tetragonal La2MgS4 [#122] was studied in ML-r²SCAN, where its effective d_33 along the optimum direction equals 9.4 pC/N. Within ML-r²SCAN and HSE06, triclinic Al2MnSeO3 [#1] is found to have an effective d_33 along the optimum direction of 5.2 pC/N.